Machine-learning estimates, not calculations

{"compound": "Li2Te(111) (Fm-3m) with a SrMg2Bi2(0001) (P-3m1) overlayer", "method": "surrogate r2SCAN+rVV10", "interfacial work of separation [J m-2]": 0.96}